Estimates from a network trained on simulations for materials that may not exist (not first-principles results)

compound; space group; theory; result
K2PbNpS4; #10; ML-r2SCAN and r2SCAN+rVV10; static dielectric constant 18.4
Ba4ZrMo2O12; #166; ML-HSE06; estimated band gap 3.52 eV